However they are worded, all statements below give machine-learned estimates of the named method's results, not calculations or measurements. Some random noise has been added.

Estimated interstitial trapping energy (energy before capture minus energy after, neutral charge states throughout) for germanium containing C at an interstitial site attached to a vacancy decorated with one P on adjacent substitutional sites (surrogate HSE06): 3.60 eV.
If surrogate HSE06 is used for a complex of one vacancy and one C and three Si on adjoining lattice sites in Ge (Fd-3m), the resulting total association energy (energy released when the vacancy and all dopants come together, all species neutral) is about -0.3 eV.
The surrogate r2SCAN relaxed separation work for CuZn(110) in contact with molybdenum disilicide-type WSi2(001) across an interface containing a sheet density of 8.1e14 O atoms per cm² (remark: not checked against measurements) is about 1.1 J/m².
According to surrogate r2SCAN, the solute segregation energy (energy with the dopant at its preferred interface site less that with it in the semiconductor) for substitutional As on the Si site at the plane of contact between Ga and Si(110) (remark: an idealized interface) equals about -1.24 eV.
With surrogate r2SCAN+rVV10, the relaxed work of adhesion for an interface holding S at 1.00 monolayer coverage between Ag(111) and NiGe(111) (MnP structure) (remark: this method has passed no lab check, and failed one on pairs that react) is 1.1 J/m2.
Note on the Sb(0001)/Si-ended CoSi(111) (FeSi structure) boundary decorated with 6.8 S atoms per square nanometre (remark: this method has passed no lab check, and failed one on pairs that react): relaxed work of separation with surrogate r2SCAN+rVV10 is about 0.39 J/m².
At the surrogate r2SCAN+rVV10 level, the work of separation for CuZn(110)/N-ended TaN(0001) (tungsten carbide structure) with 3.4 S atoms per square nanometre between film and substrate (remark: this method has passed no lab check, and failed one on pairs that react) is about 1.4 J/m2.
The entry for Ge on the Zn sublattice in the first coordination shell of a single Zn vacancy in ZnS records the surrogate HSE06 binding energy (cost of moving the two defects far apart, all species neutral) as 4.8 eV.
When Ag(001) in contact with TaSi2(11-21) (C40 structure) across an interface containing Cl at 0.87 monolayer coverage (remark: not checked against measurements) is treated with surrogate r2SCAN, the relaxed separation energy per unit area is 0.5 J/m2.
The surrogate HSE06 result for the binding energy (separated minus paired, all defects neutral) of the 1NN complex of one Nb atom in an interstitial position with an empty O lattice site in ZrO2 (P21/c) is 1.2 eV.
For the segregation energy (final minus initial energy as the dopant leaves the semiconductor interior for the best interface site) of the HfGe/Si(110) interface with the Nb interstitial (remark: an idealized interface), surrogate r2SCAN yields -2.72 eV.
The value we adopt for the surrogate r2SCAN best-site segregation energy of interstitial Ta at the boundary between SiGe(001) and a film of Be (remark: an idealized interface) is -2.40 eV.
The surrogate r2SCAN functional places the work of separation (relaxed separated slabs minus the joined interface, per unit area, with the impurity on its preferred side) for B-ended aluminium diboride-type VB2(0001) coated with Pb(111), with 8.6e14 atoms/cm² of O at the boundary (remark: not checked against measurements) at 0.52 J/m2.
Evaluating the pair dissociation energy (energy needed to split the neutral pair into isolated neutral defects) for S at a site normally held by Ge as a nearest neighbour of the H_i defect in SiGe with surrogate HSE06 gives 2.4 eV.
Going by surrogate HSE06, the defect-pair binding energy (all species neutral, positive for attraction) for a complex of Cr occupying one Si site and a single Y atom replacing Ge at nearest-neighbour separation in SiGe, ordered as zinc blende (the real alloy is random) should be 2.56 eV.
Modelling the Br_Ge substitutional defect immediately neighbouring W on the Ge sublattice in Ge (Fd-3m) with surrogate HSE06, one finds that the binding energy (separated minus paired, all defects neutral) is 1.87 eV.
For BN (P63/mmc) containing Al substituting for B and substitutional vanadium on the B site as nearest neighbours (remark: all defects neutral), the defect-pair binding energy at the surrogate HSE06 level of theory is 1.28 eV.
For the interstitial binding energy (relative to the existing neutral cluster and a distant neutral interstitial, positive if bound) of a single BiV defect in Si (Fd-3m) after capturing an extra Pt atom between lattice sites, surrogate HSE06 yields 3.7 eV.
